At the ML-DFT-r2SCAN level, a (1 1 2) slab of MgSeO4 (Cmcm, #63) (from the bulk band edges) shows an ionization potential of 8.76 eV.
According to ML-DFT-r2SCAN, melt-quenched amorphous (Ga2O3)0.496(GeO2)0.425(La2O3)0.079 (remark: a learned potential made the glass) has a static dielectric constant of 11.7.
At the ML-DFT-r2SCAN level, MgP4O11 (P1) shows a shear modulus of 35.2 GPa.
According to ML-r²SCAN with HSE06 band edges, interstitial Y in YCuSe2 (P21/c) (remark: further charges may be stable) has a transition level above valence band (+1/0) of 1.74 eV.